Machine-learning estimates (not first-principles results)

| Formula | Space group | Theory | Δn(589 nm) |
|---|---|---|---|
| CdSe<sub>2</sub>Te | Cc, monoclinic | ML-r²SCAN+rVV10 shifted to the HSE06 gap | 1.4 |
| LiBaYS<sub>3</sub> | Pnma, orthorhombic | ML-r²SCAN shifted to the HSE06 gap + spin-orbit coupling | 0.05 |
| AlPa<sub>2</sub>TaN<sub>6</sub> | P2<sub>1</sub>/c, monoclinic | ML-r²SCAN shifted to the HSE06 gap | 0.16 |
| Ba2Ti3S8 | C2/m | ML-r²SCAN+rVV10 shifted to the HSE06 gap | 0.6 |
| Sc2S3 | P21/m | ML-r²SCAN shifted to the HSE06 gap + spin-orbit coupling | 0.14 |
| SrTi<sub>7</sub>O<sub>15</sub> | Cc, monoclinic | ML-r²SCAN shifted to the HSE06 gap | 0.08 |
| AgMgInS<sub>3</sub> | Cm, monoclinic | ML-r²SCAN+rVV10 shifted to the HSE06 gap | 0.09 |
| ErGaO3 | Pnma | ML-r²SCAN shifted to the HSE06 gap + spin-orbit coupling | 0.04 |
| Rb2NiF4 | I4/mmm | ML-r²SCAN shifted to the HSE06 gap | 0.003 |
| Sr<sub>4</sub>SbAsI<sub>2</sub> | P2/m, monoclinic | ML-r²SCAN+rVV10 shifted to the HSE06 gap | 0.11 |
| Ba<sub>2</sub>SrMoN<sub>4</sub> | Pmn2<sub>1</sub>, orthorhombic | ML-r²SCAN shifted to the HSE06 gap | 0.07 |
| MgGa<sub>2</sub>F<sub>8</sub> | C2/m, monoclinic | ML-r²SCAN shifted to the HSE06 gap | 0.022 |
| Sr<sub>8</sub>As<sub>3</sub>PBr<sub>4</sub> | R-3m, rhombohedral | ML-r²SCAN+rVV10 shifted to the HSE06 gap | 0.07 |
| Rb2Nb2Sb2S11 | P21/m | ML-r²SCAN+rVV10 shifted to the HSE06 gap | 0.6 |
| Sr4Cr6Pb5O20 | P3 | ML-r²SCAN shifted to the HSE06 gap | 0.11 |
| Ba<sub>4</sub>Sr<sub>6</sub>Ca<sub>5</sub>As<sub>10</sub> | I222, orthorhombic | ML-r²SCAN+rVV10 shifted to the HSE06 gap | 0.15 |
| Fr<sub>3</sub>LiMn<sub>2</sub>Br<sub>8</sub> | P-3m1, trigonal | ML-r²SCAN+U+rVV10 shifted to the HSE06 gap | 0.04 |
| KRb3I4 | Cmmm | ML-r²SCAN+rVV10 shifted to the HSE06 gap | 0.0010 |
| PmScSiO<sub>5</sub> | P2<sub>1</sub>/c, monoclinic | ML-r²SCAN+rVV10 shifted to the HSE06 gap | 0.04 |
| Na<sub>3</sub>PuO<sub>4</sub> | Cmmm, orthorhombic | ML-r²SCAN shifted to the HSE06 gap | 0.25 |
| Tl<sub>2</sub>SnW<sub>2</sub>O<sub>6</sub> | P-3m1, trigonal | ML-r²SCAN+rVV10 shifted to the HSE06 gap | 0.24 |
| KTl<sub>2</sub>PaF<sub>8</sub> | C222<sub>1</sub>, orthorhombic | ML-r²SCAN shifted to the HSE06 gap | 0.03 |
| Ga<sub>2</sub>AlCrS<sub>6</sub> | R-3c, rhombohedral | ML-r²SCAN shifted to the HSE06 gap | 0.08 |
| GdZrCu<sub>2</sub>O<sub>2</sub>Se<sub>2</sub> | P4mm, tetragonal | ML-r²SCAN shifted to the HSE06 gap + spin-orbit coupling | 0.3 |
| SrTlGdO<sub>4</sub> | I4mm, tetragonal | ML-r²SCAN shifted to the HSE06 gap | 0.07 |
| NaScTe<sub>2</sub> | R-3m, rhombohedral | ML-r²SCAN+rVV10 shifted to the HSE06 gap | 0.6 |
| AlPNO6F | Cmcm | ML-r²SCAN+rVV10 shifted to the HSE06 gap | 0.24 |
| AlGaS<sub>3</sub> | Fmm2, orthorhombic | ML-r²SCAN+rVV10 shifted to the HSE06 gap | 0.07 |
| Al<sub>4</sub>SnTe<sub>7</sub> | Pmn2<sub>1</sub>, orthorhombic | ML-r²SCAN shifted to the HSE06 gap | 0.16 |
| Cu4Ge2HI4Cl | P-3m1 | an ML model of an independent-particle absorption spectrum (r²SCAN, shifted to HSE06's gap) | 0.17 |
| Al<sub>2</sub>SiSeS<sub>4</sub> | Imm2, orthorhombic | ML-r²SCAN shifted to the HSE06 gap | 0.05 |
| Cs<sub>2</sub>AgCaBr<sub>5</sub> | Cmc2<sub>1</sub>, orthorhombic | ML-r²SCAN+rVV10 shifted to the HSE06 gap | 0.03 |